# Neural-network predictions for known or invented materials (not calculations)

ML-r2SCAN+rVV10 run on Ra6Sn3P4S21 (space group P63/m) finished: effective hole mass = 2.66 m_0
ML-r2SCAN+rVV10 with HSE06 band edges run on I4/mcm W5Si3(110) on I41/amd YPO4(110) (remark: this method failed a lab check) finished: φBn = 2.98 eV
an ML model of a dielectric-dependent hybrid + spin-orbit coupling run on junction between PbZrxHf1−xO3 (x = 0.5) and LaLuO3, (001) orientation, at the in-plane lattice constant of LaScO3 (remark: this method failed a lab check) finished: valence band offset of PbZr0.5Hf0.5O3 with respect to LaLuO3 = 0.26 eV
ML-r2SCAN+U+rVV10 run on Mg2VBr6 (space group P-6m2) finished: electron band mass = 5.8 m_0
ML-r2SCAN run on amorphous S50In2Te48 (remark: a learned potential made the glass) finished: ε(0) = 22.7
ML-PBEsol run on Cu2GaBSe4 (space group P-6m2) finished: incompressibility = 77 GPa
ML-r2SCAN+rVV10 run on a-Al6Sb63Te31 (at.%) (remark: a learned potential made the glass) finished: volumetric mass density = 5.88 g/cc
ML-r2SCAN+U run on CrTa2O5N (space group Pmn2_1) finished: estimated electronic band gap = 2.09 eV
ML-r2SCAN+rVV10 run on Cmcm TaB (111)/P3_121 GeO2 (10-10) stack (remark: this method failed a lab check) finished: work of separation per unit area = 3.24 J m⁻²
ML-HSE06 run on Sn2VO6 (space group Pnnm) finished: high-frequency relative permittivity = 4.70
ML-r2SCAN run on La2Mn3Bi2O12 (space group P-1), (11-2) surface finished: γ_surf = 1.00 J m⁻²
ML-r2SCAN run on TaAl3 on AlN(10-10) finished: interface energy per unit area = 2.23 J m⁻²